Properties predicted by machine learning for materials that may not exist:

Sc$_4$InAsSe$_2$ in P2/m by ML-r2SCAN meta-GGA => imaginary part of the dielectric constant due to interband transitions at 1 eV 21
Mg$_8$RuPd$_2$ in Immm by ML-r2SCAN meta-GGA => imaginary part of the dielectric constant due to interband transitions at 1 eV 34
TiNb$_6$Cr$_2$ in C2/m by ML-r2SCAN meta-GGA => imaginary part of the dielectric constant due to interband transitions at 1 eV 44
Sr$_2$Pt$_4$Cr$_3$Sb in P$\bar{4}$m2 by ML-r2SCAN meta-GGA => imaginary part of the dielectric constant due to interband transitions at 1 eV 33
PrNd$_3$Al$_2$Ga$_6$Pd$_8$ in C2/m by ML-r2SCAN meta-GGA => imaginary part of the dielectric constant due to interband transitions at 1 eV 36
Au$_3$Ge$_2$Sb$_2$ in C2/m by ML-r2SCAN meta-GGA => imaginary part of the dielectric constant due to interband transitions at 1 eV 49
Zr$_4$Ni$_2$O in Fd$\bar{3}$m by ML-r2SCAN meta-GGA => imaginary part of the dielectric constant due to interband transitions at 1 eV 35
MgPtIn in P6$_3$/mmc by ML-r2SCAN meta-GGA => imaginary part of the dielectric constant due to interband transitions at 1 eV 29
YScAl$_8$IrRu in Cmcm by ML-r2SCAN meta-GGA => imaginary part of the dielectric constant due to interband transitions at 1 eV 32
Sr2LaHfSc5Bi4As5 in Pmmm by ML-r2SCAN+rVV10 => imaginary part of the dielectric constant due to interband transitions at 1 eV 11
NiRh$_3$Sn$_2$ in Ibam by ML-r2SCAN meta-GGA => imaginary part of the dielectric constant due to interband transitions at 1 eV 38
Pt$_6$Sr$_5$Sn in P2$_1$/m by ML-r2SCAN meta-GGA => imaginary part of the dielectric constant due to interband transitions at 1 eV 26
CaPd4Zn6 in P-6m2 by ML-r2SCAN meta-GGA => imaginary part of the dielectric constant due to interband transitions at 1 eV 47
AuGe in Pnma by ML-r2SCAN meta-GGA => imaginary part of the dielectric constant due to interband transitions at 1 eV 48
Ca$_5$RuGa$_4$ in P4/mmm by ML-r2SCAN meta-GGA => imaginary part of the dielectric constant due to interband transitions at 1 eV 19
Zr2Ag3Rh2 in Cmmm by ML-r2SCAN meta-GGA => imaginary part of the dielectric constant due to interband transitions at 1 eV 35
InSb$_2$As in R3m by ML-r2SCAN+rVV10 => imaginary part of the dielectric constant due to interband transitions at 1 eV 19
YHfCu in C2/m by ML-r2SCAN meta-GGA => imaginary part of the dielectric constant due to interband transitions at 1 eV 38
La3Ni2PdSn3 in P-62m by ML-r2SCAN meta-GGA => imaginary part of the dielectric constant due to interband transitions at 1 eV 31
LaHf$_2$Th$_2$Si$_5$ in P4/nbm by ML-r2SCAN meta-GGA => imaginary part of the dielectric constant due to interband transitions at 1 eV 32
Li$_6$Zn$_9$As$_6$Pt$_2$ in Cccm by ML-r2SCAN meta-GGA => imaginary part of the dielectric constant due to interband transitions at 1 eV 10
La$_4$NiAgSn in Cm by ML-r2SCAN meta-GGA => imaginary part of the dielectric constant due to interband transitions at 1 eV 37
CaLaRhPd in Amm2 by ML-r2SCAN meta-GGA => imaginary part of the dielectric constant due to interband transitions at 1 eV 38
Sc2AuAl in Fm-3m by ML-r2SCAN meta-GGA => imaginary part of the dielectric constant due to interband transitions at 1 eV 17